| formula | space group | system | method | result |
|---|---|---|---|---|
| La₃B₂ | Cmmm | (111)-oriented surface | ML-r2SCAN | adsorption energy of O by r2SCAN -3.31 eV |
| Ta₉Tl₂Pd₃S₂O | R3̄m | (101̄4)-oriented surface | ML-r2SCAN | adsorption energy of S by r2SCAN -3.07 eV |
| Zn₃Pd₁₃ | Amm2 | (111)-oriented surface | ML-BEEF-vdW, on RPBE's structures | adsorption energy of H by BEEF-vdW -0.42 eV |
| CaCr2As2 | I4/mmm | (101) surface | an ML model of the study of adsorption in HSE06+D4 (starting from r²SCAN's structures) | adsorption energy of H by HSE06+D4 -0.38 eV |